ML estimates.

ML-r2SCAN meta-GGA predicts that a-IGZO (In:Zn:Ga = 43:31:26) (remark: a learned potential made the glass) has a static k value of 14.2.
ML-r2SCAN+rVV10 gives single-layer PdSe2 on a Cu(111) electrode a work of separation without relaxation of 1.87 J m⁻².
ML-r2SCAN meta-GGA gives trigonal La4Dy2PaIn8Co12 (P-3m1, trigonal) a bulk resistivity at room temperature of 96 μΩ cm.
ML-r2SCAN+U predicts that monoclinic Mn3Fe6Ge2O15 (C2/c, monoclinic) (for T = 300 K) has a lattice contribution to thermal conductivity in the isotopically pure limit of 7.7 W/(m K).
ML-r2SCAN+rVV10 with HSE06 band edges predicts that an In(101) coating on zircon-type YVO4(110) has an n-type Schottky barrier of 0.24 eV.
ML-r2SCAN meta-GGA predicts that tetragonal BiHfMoO6 (P4_2nm, tetragonal) has an estimated energy band gap of 0.71 eV.
ML-r2SCAN meta-GGA gives Si5O4Se6 (C2221) a B0 of 14.3 GPa.
ML-HSE06+SOC predicts that GaAs0.1875P0.8125/ZnS0.375Se0.625, pseudomorphic on Si0.625Ge0.375(001) (remark: this method failed a lab check) has a valence-band offset (GaAs0.1875P0.8125 minus ZnS0.375Se0.625) of 0.72 eV.
ML-r2SCAN meta-GGA gives the Va_Ti^× defect in tetragonal Zr16Ti15Nb5N4 (I-4m2, tetragonal) (Ti-rich limit) a defect formation energy of 1.37 eV.
ML-r2SCAN meta-GGA predicts that rhombohedral RbAc2TaS6 (R-3, rhombohedral) has a formation energy of -1.87 eV atom⁻¹.
ML-HSE06 hybrid DFT predicts that Tl4SnSe4 (P21/c) has an estimated energy band gap of 1.71 eV.
ML-r2SCAN meta-GGA gives orthorhombic Ti3Pt4Al (Pmma, orthorhombic) an estimated energy band gap of 0.00 eV.
ML-r2SCAN meta-GGA predicts that I in Mo at 850 K has a grain boundary segregation free energy of -1.70 eV.
ML-r2SCAN+U predicts that tetragonal ordered Mg0.25Zn0.75Fe2O4 (1 0 2) (I-42d, tetragonal) has a VBM depth below vacuum of 5.59 eV.
ML-r2SCAN meta-GGA gives a-Sn-In-Mg-Ti-O (cation ratio Sn:In:Mg:Ti = 56:17:16:11) (remark: a learned potential made the glass) a static k value of 15.4.
ML-r2SCAN+rVV10 predicts that the (10-11) surface of NaIrSe2 (P63/mmc) has a VBM depth below vacuum of 4.25 eV.